Similarly, the ML-estimated average volume per atom of SbPNi₅ is 12.6 Å³ per atom.

Similarly, the ML-estimated band gap of cubic Tl₃VS₃.₄Se₀.₆ (I4̄3m) is 1.59 eV.

Similarly, the ML-estimated band gap of Tl₀.₉₂K₀.₀₈SbTeS is 0.70 eV.

Similarly, the ML-estimated bulk modulus B of hexagonal TiTaAlC (P6₃/mmc) is 196 gigapascals.

Similarly, the ML-estimated dielectric constant of TiGeO₄ is 38.8.

Similarly, the ML-estimated Debye temperature θ_D of SbPd2I is 130 K.

Similarly, the ML-estimated band gap of Ta2HAuO7 is 2.82 eV.

Similarly, the ML-estimated band gap of orthorhombic PrSc₀.₉₆Bi₀.₀₄O₃ (Pnma) is 6.40 eV.